Machine-learning estimates, not calculations

Compound; Method; Remark; W_sep [J/m^2]
Fm-3m PrN (100)/Pbcn MgTe2O5 (001); ML-predicted r2SCAN+rVV10; -; 0.76
film of Ni (111) on rhombohedral MoB2-structured MoB2 (10−14); ML-predicted r2SCAN+rVV10; this method has passed no lab check, and failed one on pairs that react; 3.92
Fd-3m LaRu2 (110)/R-3m PdCoO2 (0001); ML-predicted r2SCAN+rVV10; -; 4.51
Pm-3m TmIn3 (100)/Fm-3m BaO (100); ML-predicted r2SCAN+rVV10; this method failed a lab check: work of separation; 0.84
Fm-3m ZrN (100)/C2 Ni5Ge3 (100); ML-predicted r2SCAN+rVV10; -; 3.14
P63/mmc Tb(10-10) on Im-3m Na(110); ML-predicted r2SCAN+rVV10; -; 0.86
P63/mmc Tm (0001)/Fm-3m Pt (110); ML-predicted r2SCAN+rVV10; -; 5.75
P6/mmm ZrB2 (10-11)/Imma BaAg2 (112); ML-predicted r2SCAN+rVV10; -; 1.78
C2/m NbAs2 (10-1)/Fm-3m Co2FeGa (111); ML-predicted r2SCAN+rVV10; -; 3.06
P63/mmc V2AlC (0001)/Pca21 ZrO2 (210); ML-predicted r2SCAN+rVV10; this method failed a lab check: work of separation; 2.1
Fm-3m InTe (110)/Pnma LaYO3 (001); ML-predicted r2SCAN+rVV10; this method failed a lab check: work of separation; 1.19
Fm-3m ScS (100)/R-3c Al2O3 (11-23); ML-predicted r2SCAN+rVV10; this method failed a lab check: work of separation; 1.56
F-43m BAs (110)/C2/m BaBiO3 (10-1); ML-predicted r2SCAN+rVV10; -; 2.1
Fm-3m Ag (110)/Pm-3m BaMoO3 (110); ML-predicted r2SCAN+rVV10; -; 1.02
Pm-3m TmIn3 (110)/Pm-3m Sc3InN (110); ML-predicted r2SCAN+rVV10; -; 2.5
I41/amd Mo2N (101)/Fm-3m KCl (110); ML-predicted r2SCAN+rVV10; this method failed a lab check: work of separation; 0.66